Estimated by a model fitted to DFT

ML-estimated HSE06 predicts that interstitial Fe next to interstitial N in cubic Y2O3 (space group Ia-3) (remark: shallow levels aren't counted) has a (−2/−1) thermodynamic transition level above the valence band edge of 4.25 eV.
estimated HSE06 predicts that a defect pair of a vacant aluminum site and interstitial manganese (Va_{Al}–Mn_{i}) in corundum (alumina) (remark: shallow levels aren't counted) has a (0/+1) thermodynamic transition level above the valence band edge of 1.98 eV.
estimated HSE06 gives a defect pair of a titanium-for-hafnium substitution and interstitial vanadium in HfO2 (hafnium oxide) (space group Pca21, #29) (remark: shallow levels aren't counted) a (−4/−3) thermodynamic transition level above the valence band edge of 5.86 eV.
ML-predicted HSE06 gives Al on Hf's site next to interstitial F in HfZrO4 (space group Pc) (an ordered alloy) (remark: shallow levels aren't counted) a (−2/0) thermodynamic transition level above the valence band edge of 1.77 eV.
ML-estimated HSE06 gives a defect pair of a strontium-for-germanium substitution and interstitial nitrogen (Sr_{Ge}–N_{i}) in α-quartz germanium dioxide (remark: shallow levels aren't counted) a (−1/0) thermodynamic transition level above the valence band edge of 2.68 eV.
ML-predicted HSE06 gives a defect pair of an arsenic-for-silicon substitution and interstitial lithium (As_{Si}–Li_{i}) in α-quartz silica (space group P3221, #154) (remark: shallow levels aren't counted) a (0/+1) thermodynamic transition level above the valence band edge of 2.85 eV.
ML-HSE06 predicts that N on O's site next to N on O's site in rutile SnO2 (space group P42/mnm) (remark: shallow levels aren't counted) has a (+2/+3) thermodynamic transition level above the valence band edge of 1.4 eV.
ML-predicted HSE06 predicts that B on Be's site next to Re on Be's site in wurtzite BeO (space group P63mc) (remark: shallow levels aren't counted) has a (−4/−2) thermodynamic transition level above the valence band edge of 8.5 eV.
ML-predicted HSE06 gives a defect pair of a calcium-for-silicon substitution and a phosphorus-for-silicon substitution (CaSi–PSi) in sinoite (disilicon dinitride oxide) (remark: shallow levels aren't counted) a (+1/+2) thermodynamic transition level above the valence band edge of 0.06 eV.
surrogate HSE06 gives a defect pair of a beryllium-for-hafnium substitution and a sodium-for-silicon substitution (BeHf–NaSi) in hafnon (hafnium silicate) (remark: shallow levels aren't counted) a (0/+1) thermodynamic transition level above the valence band edge of 1.16 eV.
ML-HSE06 gives a defect pair of a substitutional indium atom and a substitutional nitrogen atom (InC–NC) in C (carbon) (space group Fd-3m, #227) (remark: shallow levels aren't counted) a (−1/0) thermodynamic transition level above the valence band edge of 4.72 eV.
ML-predicted HSE06 gives a defect pair of a hafnium-for-indium substitution and a strontium-for-gallium substitution (HfIn–SrGa) in InGaZnO4 (IGZO) (space group P2/m, #10) (ordered alloy) (remark: shallow levels aren't counted) a (+1/+2) thermodynamic transition level above the valence band edge of 0.2 eV.
ML-predicted HSE06 gives Cl on N's site next to a vacancy of N in wurtzite AlN (space group P63mc) (remark: shallow levels aren't counted) a (+2/+3) thermodynamic transition level above the valence band edge of 2.91 eV.
ML-estimated HSE06 gives a defect pair of an iron-for-zinc substitution and interstitial copper (Fe_{Zn}–Cu_{i}) in ZnSe (zinc selenide) (remark: shallow levels aren't counted) a (−1/+1) thermodynamic transition level above the valence band edge of 2.31 eV.
surrogate HSE06 predicts that Ga on B's site next to Y on B's site in BN (space group F-43m) (remark: shallow levels aren't counted) has a (0/+1) thermodynamic transition level above the valence band edge of 0.73 eV.
ML-HSE06 gives a defect pair of a boron-for-carbon substitution and an indium-for-silicon substitution (BC–InSi) in 4H-silicon carbide (space group P63mc, #186) (remark: shallow levels aren't counted) a (0/+1) thermodynamic transition level above the valence band edge of 0.06 eV.
ML-estimated HSE06 gives a defect pair of a niobium-for-gallium substitution and interstitial nickel (Nb_{Ga}–Ni_{i}) in GaAs (gallium arsenide) (remark: shallow levels aren't counted) a (+1/+2) thermodynamic transition level above the valence band edge of 0.36 eV.
ML-HSE06 predicts that a defect pair of an arsenic-for-zinc substitution and a magnesium-for-zinc substitution (AsZn–MgZn) in ZnO (zinc oxide) (remark: shallow levels aren't counted) has a (+2/+3) thermodynamic transition level above the valence band edge of 1.19 eV.
surrogate HSE06 gives a defect pair of a sulfur-for-oxygen substitution and interstitial fluorine (S_{O}–F_{i}) in bixbyite indium oxide (space group Ia-3, #206) (remark: shallow levels aren't counted) a (+1/+3) thermodynamic transition level above the valence band edge of 1.04 eV.
ML-estimated HSE06 predicts that a defect pair of a fluorine-for-sulfur substitution and a scandium-for-molybdenum substitution (FS–ScMo) in 2H-molybdenum disulfide (remark: shallow levels aren't counted) has a (−2/−1) thermodynamic transition level above the valence band edge of 1.2 eV.
surrogate HSE06 predicts that a defect pair of a calcium-for-gallium substitution and a tellurium-for-oxygen substitution (CaGa–TeO) in β-gallium oxide (space group C2/m, #12) (remark: shallow levels aren't counted) has a (−1/+1) thermodynamic transition level above the valence band edge of 2.19 eV.
ML-HSE06 predicts that a defect pair of an iron-for-magnesium substitution and a nitrogen-for-oxygen substitution (FeMg–NO) in MgO (magnesium oxide) (remark: shallow levels aren't counted) has a (+1/+2) thermodynamic transition level above the valence band edge of 0.37 eV.
surrogate HSE06 predicts that a defect pair of a phosphorus-for-gallium substitution and interstitial copper (P_{Ga}–Cu_{i}) in GaN (gallium nitride) (remark: shallow levels aren't counted) has a (+1/+3) thermodynamic transition level above the valence band edge of 1.78 eV.
surrogate HSE06 predicts that a defect pair of an indium-for-silicon substitution and a rhenium-for-silicon substitution (InSi–ReSi) in β-silicon nitride (space group P63/m, #176) (remark: shallow levels aren't counted) has a (−1/0) thermodynamic transition level above the valence band edge of 3.44 eV.
ML-estimated HSE06 gives a defect pair of a cadmium-for-zirconium substitution and a titanium-for-zirconium substitution (CdZr–TiZr) in monoclinic zirconia (remark: shallow levels aren't counted) a (−2/−1) thermodynamic transition level above the valence band edge of 1.19 eV.
ML-HSE06 gives a defect pair of a substitutional gold atom and interstitial beryllium (Au_{Si}–Be_{i}) in Si (silicon) (remark: shallow levels aren't counted) a (−1/0) thermodynamic transition level above the valence band edge of 0.78 eV.
ML-estimated HSE06 gives a defect pair of a vacant copper site and interstitial nitrogen (Va_{Cu}–N_{i}) in Cu2O (cuprous oxide) (space group Pn-3m, #224) (remark: shallow levels aren't counted) a (0/+1) thermodynamic transition level above the valence band edge of 0.76 eV.
ML-estimated HSE06 predicts that a defect pair of a carbon-for-selenium substitution and a vacant tungsten site (CSe–VW) in 2H-tungsten diselenide (space group P63/mmc, #194) (remark: shallow levels aren't counted) has a (0/+1) thermodynamic transition level above the valence band edge of 0.02 eV.
ML-HSE06 gives a defect pair of a rhenium-for-lanthanum substitution and an antimony-for-lanthanum substitution (ReLa–SbLa) in hexagonal lanthanum oxide (remark: shallow levels aren't counted) a (+5/+6) thermodynamic transition level above the valence band edge of 1.38 eV.
ML-predicted HSE06 predicts that Ge on Sn's site next to a vacancy of O in α-SnO (space group P4/nmm) (remark: shallow levels aren't counted) has a (0/+2) thermodynamic transition level above the valence band edge of 0.28 eV.